Values estimated by a neural network.

* monoclinic C16H19OP (P21, monoclinic), (100)-oriented surface: ML-RPBE adsorption energy of H by RPBE 0.7 eV
* rhombohedral Bi2Te3 (R-3m, rhombohedral), (0001)-oriented surface: ML-r2SCAN adsorption energy of CO by r2SCAN -0.1 eV
* Co10Al6B (P-31m), (21-31) surface: ML-r2SCAN adsorption energy of H by r2SCAN -0.8 eV
* cubic Zn3Ti (Pm-3m, cubic), (111)-oriented surface: ML-RPBE adsorption energy of N by RPBE -1.1 eV
* tetragonal Ga3HfTm (I4mm, tetragonal), (110)-oriented surface: ML-RPBE adsorption energy of N by RPBE -1.2 eV
* cubic GeZn3S4 (P-43m, cubic), (100)-oriented surface: ML-RPBE adsorption energy of H by RPBE 0.7 eV
* monoclinic ordered Hf1.5Ti0.5Sc4C5 (C2/m, monoclinic), (010)-oriented surface: ML-RPBE adsorption energy of CO by RPBE -2.4 eV
* monoclinic ZnCa4O5 (C2/m, monoclinic), (100)-oriented surface: an ML model of the study of adsorption in HSE06+D4 (starting from r²SCAN's structures) adsorption energy of S by HSE06+D4 0.4 eV
* hexagonal Al3Pt2La (P6/mmm, hexagonal), (10-10)-oriented surface: an ML model of the study of adsorption in HSE06 (starting from r²SCAN's structures) adsorption energy of H by HSE06 -0.7 eV
* ScPd2Al (Fm-3m), (110) surface: an ML model of the study of adsorption in HSE06 (starting from r²SCAN's structures) adsorption energy of S by HSE06 -2.3 eV
* orthorhombic Al2GaP3 (Imm2, orthorhombic), (010)-oriented surface: ML-RPBE adsorption energy of H by RPBE 0.6 eV
* trigonal LiNi2 (P-3m1, trigonal), (0001)-oriented surface: ML-r2SCAN adsorption energy of F by r2SCAN -1.6 eV
* NaBiO2 (C2/c), (110) surface: ML-RPBE adsorption energy of O by RPBE 2.7 eV
* monoclinic Ru2Eu5O12 (C2/m, monoclinic), (100)-oriented surface: ML-RPBE adsorption energy of CH3 by RPBE 0.4 eV
* tetragonal Ac10Te19 (P42/n, tetragonal), (001)-oriented surface: an ML model of the study of adsorption in HSE06+D4 (starting from r²SCAN+rVV10's structures) adsorption energy of O by HSE06+D4 0.5 eV
* orthorhombic Fe4Ru3 (Cmmm, orthorhombic), (130)-oriented surface: ML-r2SCAN adsorption energy of S by r2SCAN -2.7 eV
* rhombohedral AlCu3Zr2 (R-3m, rhombohedral), (0001)-oriented surface: ML-RPBE adsorption energy of C by RPBE 1.7 eV
* WMoTe2S2 (Pmn21), (010) surface: ML-BEEF-vdW, on RPBE's structures adsorption energy of O by BEEF-vdW 1.4 eV
* monoclinic IrAs2 (P21/c, monoclinic), (100)-oriented surface: an ML model of the study of adsorption in HSE06+D4 (starting from r²SCAN's structures) adsorption energy of N2 by HSE06+D4 1.3 eV
* hexagonal Mg (P63/mmc, hexagonal), (0001)-oriented surface: ML-BEEF-vdW, on RPBE's structures adsorption energy of H by BEEF-vdW 0.0 eV
* monoclinic Ca2AsN3 (C2/m, monoclinic), (10-1)-oriented surface: an ML model of the study of adsorption in HSE06 (starting from r²SCAN's structures) adsorption energy of O by HSE06 1.2 eV
* trigonal In2FeCoO6 (P3m1, trigonal), (10-10)-oriented surface: an ML model of the study of adsorption in HSE06 (starting from r²SCAN's structures) adsorption energy of H2O by HSE06 -0.9 eV
* cubic AlIr (Pm-3m, cubic), (110)-oriented surface: ML-r2SCAN adsorption energy of O by r2SCAN -0.2 eV
* HfNbInC (P-6m2), (10-13) surface: ML-r2SCAN adsorption energy of O by r2SCAN -2.8 eV